Estimates for ideal, clean interfaces

formula, method, interface separation energy [J/m^2]
Cr₂AlC(10-10)/ScSi(111) junction, ML-predicted r2SCAN+rVV10, 2.08
FePd(101)/RuAl(110) junction, ML-predicted r2SCAN+rVV10, 3.98